Output of a DFT surrogate for real and hypothetical materials (not first-principles results)

Cs1 H1 Li1 O3 P1 (space group C2) by ML-r2SCAN+rVV10 and r2SCAN => position of the strongest infrared absorption band 1382 cm-1
Cl6 Cs2 K2 Pb1 (space group C2/m) by ML-r2SCAN + SOC => spin-splitting parameter α of the valence band 0.0000 eV Å
K4 S18 Sc2 Th3 (space group P4_2/nmc) by ML-r2SCAN+rVV10 => F_vib including zero-point energy at 50 K 36.0 meV atom⁻¹
Ag3 Ba3 Mo1 Se10 (space group R3) by ML-r2SCAN+rVV10 => saturation magnetisation μ_0M_s 0.021 T
Ba1 F6 Si1 (space group R-3m), point defect B_Si, under the most favorable growth conditions for the defect by ML-r2SCAN with HSE06 band edges (remark: further charges may be stable) => energy of formation for net charge +1 with the electron chemical potential at the VBM 1.32 eV
O3 Pd1 Sr1 (space group P6_3cm) by ML-r2SCAN meta-GGA => theoretical density 5.91 g cm⁻³
Mo1 Se16 Zn15 (space group Fmm2) by ML-r2SCAN meta-GGA => atomization energy per atom 2.88 eV per atom
amorphous Zr96In4 oxynitride with 24% N by ML-r2SCAN+rVV10 (remark: a learned potential made the glass) => mean bond length 2.152 Å